Calculated results with some random noise added

When the C-on-O substitution in the first coordination shell of interstitial Cu in monoclinic HfO2 is calculated with approximate HSE06 (remark: a level of C_O–Cu_i may be missing), the ε(0/-1) above the valence band maximum is 2.88 eV. We ran approximate r2SCAN on In atom at an interstitial site, q = +3 in TiO2 (rutile) (remark: In r2SCAN a form with the displaced host atom further from the guest, or the host further rearranged, lies up to 0.5 eV below the lowest compact form) and found that its migration enthalpy (in all three dimensions) is 0.93 eV. We ran approximate HSE06 on F on O's site next to Na on Mg's site in rock-salt MgO and found that its binding energy (positive if they attract) (between neutral defects) is 6.91 eV. We ran approximate HSE06 on B on Al's site next to Be on Al's site in wurtzite AlN (remark: the host may rearrange around B_Al–Be_Al(+1)) and found that its +1/0 level relative to the VBM is 0.12 eV. We ran approximate HSE06 on the H_i-H_i complex in bixbyite Y2O3 and found that its ε(+2/0) referenced to the valence band edge is 3.25 eV. When a complex of an extra C atom between lattice sites and substitutional Sb on the Si site at nearest-neighbour separation in diamond cubic Si (space group Fd-3m) is calculated with approximate HSE06, the equilibrium binding energy at the conduction band's bottom is 0.87 eV. We ran approximate HSE06 on the Be-on-Si substitution next to one Al atom in place of a host Si atom in 4H-SiC (space group P63mc) and found that its binding energy (positive if they attract) (Al_Si(-1) + Be_Si(-2) → Al_Si–Be_Si(-3)) is -1.5 eV. We ran approximate r2SCAN on the Si interstitial carrying total charge 0 in zinc-blende AlAs (remark: At the highest saddle the closed shell isn't the lowest electronic state; If the spin changes on the way, to 2 unpaired electrons, the barrier in r2SCAN could be as low as 0.52 eV) and found that its diffusion barrier (in all three dimensions) is 0.5 eV. When vacancy-mediated N_S (V_S partner) [-1] in WS2 (bulk 2H) is calculated with approximate HSE06, the rate-limiting migration barrier (within the (0 0 1) plane) is 3.3 eV. We ran approximate HSE06 on chlorine on the sulfur site paired with fluorine replacing a sulfur atom in 2H-MoS2 (space group P63/mmc) and found that its binding energy (positive if they attract) (Fermi level at the conduction band's bottom) is -0.22 eV. We ran approximate r2SCAN on Zr_int^+2 in GeO2 (space group P3121) (α-quartz) (remark: At the highest saddle the closed shell isn't the lowest electronic state) and found that its migration barrier (along [0 0 1]) is 1.9 eV. When Mg occupying one Hf site and Sr occupying one Hf site on neighbouring sites in HfZrO4 (space group Pc) (an ordered alloy) is calculated with approximate HSE06, the pair binding energy for a Fermi level at the conduction band's bottom is -0.21 eV. We ran approximate HSE06 on a C vacancy beside Si substituting for C in C (space group Fd-3m) and found that its binding energy (positive if they attract) (between neutral defects) is 5.51 eV. When a complex of substitutional O on the N sublattice and an extra, interstitial O atom in β-Si3N4 is calculated with approximate HSE06 (remark: the host may rearrange around O_i(-2)), the association energy for O_N(+1) + O_i(-2) → O_N–O_i(-1) is 3.51 eV. When the nearest-neighbour pair of Al at a site normally held by Si and a single F atom replacing O in α-quartz SiO2 is calculated with approximate HSE06 (remark: the host may rearrange around F_O(0)), the binding energy with pair and constituents neutral is 6.4 eV. When Mg on Al's site next to interstitial Cu in α-Al2O3 is calculated with approximate HSE06 (remark: the host may rearrange around Mg_Al–Cu_i(-2); Mg_Al–Cu_i can rearrange into a lower defect), the 0/-2 transition level relative to the CBM (downward) is 0.51 eV. We ran approximate HSE06 on a single Li atom replacing Be next to a vacancy left by a missing Be atom in wurtzite BeO (remark: Li_Be–v_Be can rearrange into a lower defect) and found that its depth of the -2/-3 level below the CBM is 6.2 eV. When N at a site normally held by O directly beside In substituting for Sn in rutile SnO2 is calculated with approximate HSE06 (remark: at or just beyond a band edge in HSE06), the ε(-1/-2) − E_V is 2.98 eV. We ran approximate HSE06 on N at an O site in bixbyite In2O3 and found that its transition level for +2/0 relative to the VBM is 1.46 eV. We ran approximate r2SCAN on Ca_i, q = +2 in β-Ga2O3 and found that its migration barrier (along [0 1 0]) is 1.13 eV. We ran approximate HSE06 on a vacancy on the Ca sublattice paired with the Ca vacancy at nearest-neighbour distance in CaF2 (space group Fm-3m) (remark: v_Ca–v_Ca(-3) may not be converged; v_Ca–v_Ca(-4) may not be converged) and found that its thermodynamic charge transition level (-3/-4) from the valence band is 3.81 eV. We ran approximate HSE06 on a vacant O site beside an O vacancy in bixbyite Sc2O3 (remark: at or just beyond a band edge in HSE06) and found that its ε(-1/-2) referenced to the valence band edge is 5.79 eV. When diffusion of Ti-site vanadium via Ti vacancies in TiN is calculated with approximate r2SCAN, the migration energy (E_m) for three-dimensional transport is 3.8 eV. We ran approximate HSE06 on migration of interstitial Ru in ZnO (space group P63mc) (wurtzite, charge +3, unpaired electrons: 1) (remark: The search reached its limit of time before it had tried every likely hop, so a lower path is likelier than usual) and found that its rate-limiting migration barrier (in all three dimensions) is 2.07 eV.